tetragonal PbZr3O8 (space group I-42m), temperature: 300 K | ML-r²SCAN | isotopically pure lattice thermal conductivity 2.09 W/m·K